Surrogate-model predictions for possibly hypothetical materials (not calculations).

Fm-3m SrO(100) on Pbca PdS2(001) by ML-r2SCAN+rVV10 (remark: this method failed a lab check) -> W_sep 0.48 J m⁻²
Au(001)/BaWO4(101) (scheelite structure) stack by ML-r2SCAN+rVV10 with HSE06 band edges -> φBn 3.65 eV
film of a-Ge2Pr2O7 on GaN by ML-r2SCAN with hybrid band edges (remark: a learned potential made the glass; this method failed a lab check; 4f levels left out) -> electron barrier height 1.50 eV
RbSc3Se4 (space group P63/mmc) by ML-r2SCAN+rVV10 (remark: without LO-TO splitting) -> highest Γ-point phonon frequency 287 cm⁻¹
crystalline Hf3VN4 on a-HfSiO4 by ML-r2SCAN meta-GGA (remark: a learned potential made the glass; this method failed a lab check) -> metal gate effective work function 4.87 eV
AgGaNi14 (space group P-6m2) by ML-r2SCAN meta-GGA -> K0 197 GPa
Cs3Ir5 (space group Cmmm) by ML-DFT (PBEsol) -> electrical resistivity at 300 K 61 μΩ-cm
P3121 BeF2(10-10) on Fd-3m Si(100), fit 2 by ML-r2SCAN+rVV10 with HSE06 band edges -> valence band offset of BeF2 with respect to Si -6.92 eV